Estimates, from a fitted model

ML-estimated formation enthalpy [eV/atom]
EuOF: -3.81
Co$_2$TiP (space group Fm$\bar{3}$m, cubic): -0.80
Ni$_3$Yb: -0.33
SiPd$_3$: -0.62
ZrBr$_{1.148}$As$_{1.722}$: -1.10
S$_8$Au: 0.00
Ca4Fe3O10Pr: -2.73
Ru2MnAl: -0.39
BiEu: -1.06
NaRbB$_2$F$_8$: -3.22
Lu$_2$GeO$_4$: -3.15
Pr$_3$C$_2$S$_8$I (space group C2/c, monoclinic): -1.32
Zn$_5$Zr: -0.29
MnAgN: -0.06
Na$_7$PCBrO$_7$: -2.12
AgNH$_2$: 0.08
TaC$_{0.9405}$Co$_{0.0495}$ (space group Fm$\bar{3}$m, cubic): -0.69
TlPr$_3$K$_3$CO$_8$: -2.58
Pb$_2$Au$_4$ZrYb$_4$: -0.74
Mg$_2$ZnN$_2$: -0.64
PtCdNa$_2$CsF$_9$: -2.41
InClO (space group R$\bar{3}$m, rhombohedral): -1.71
Sr2SbHO5: -2.39
CsIBr$_2$ (space group R$\bar{3}$m, rhombohedral): -1.17